| Formula | Space group | System | Method | Remark | Result |
|---|---|---|---|---|---|
| Eu2Hf3O8 | C2/m | - | ML-r2SCAN meta-GGA | - | optical dielectric constant 4.44 |
| As2 Ca8 Se5 (31-4) surface | C2/m | - | ML-r2SCAN meta-GGA | - | surface energy σ 0.52 J m⁻² |
| amorphous Fe0.71B0.13Te0.16 | - | - | ML-r2SCAN meta-GGA | a learned potential made the glass | formation energy relative to the pure elements 0.10 eV/atom |
| amorphous Ge26Te36Se25S13 | - | - | ML-r2SCAN+rVV10 | a learned potential made the glass | density 4.58 g cm⁻³ |
| Sc3NiGaSe7 | P63 | at 300 K | ML-r2SCAN meta-GGA | - | monoisotopic lattice thermal conductivity 1.73 W m⁻¹ K⁻¹ |
| cuprite (copper(I) oxide) | - | Cu-site Mg | ML-r2SCAN with HSE06 band edges | further charges may be stable | trap level E_t − E_v (+/0) 1.66 eV |
| Nd3MnGaS7 | P63 | - | ML-r2SCAN meta-GGA | without LO-TO splitting | highest-frequency Γ mode without LO–TO splitting 386 cm^-1 |
| F1 Nb1 O17 Sn4 Zn7 | Pc | missing O atom | ML-r2SCAN with HSE06 band edges | further charges may be stable | trap level E_t − E_v (+/0) 2.87 eV |